Cr3Mn5HO13 [C2] by ML-DFT-HSE06 -> electronic permittivity 5.22
KTaO3/NaSbO3, strained to Sr0.5Ca0.5SnO3 (001) by an ML model of a dielectric-dependent hybrid+SOC (remark: this method failed a lab check) -> electron barrier from the first layer into the second -1.22 eV
amorphous Mg53Si34Sr13 oxide by ML-DFT-r2SCAN (remark: a learned potential made the glass) -> estimated gap with tail states 4.13 eV
AlN (10-10) contacted by Yb by ML-r2SCAN with HSE06 band edges (remark: this method failed a lab check) -> electron barrier 2.51 eV
β-Al0.5In0.25Ga1.25O3/β-AlInxGa1−xO3 (x = 0.25), strained to β-AlGaO3 (001) by an ML model of a dielectric-dependent hybrid+SOC (remark: this method failed a lab check) -> hole barrier from the first layer into the second 0.21 eV
WFe4Zn2Mn4Sc [P2/m] by ML-DFT-r2SCAN -> shear modulus 63 GPa
MgS/GaAs1−xPx (x = 0.25), strained to Ge (001) by ML-HSE06+SOC (remark: this method failed a lab check) -> electron barrier from the first layer into the second -0.40 eV
non-crystalline FeSiNH (atomic ratio Fe:Si:N:H = 9:35:9:47, density 2.081 g/cm³) by ML-r2SCAN+rVV10 (remark: a learned potential made the glass) -> formation energy -0.12 eV/atom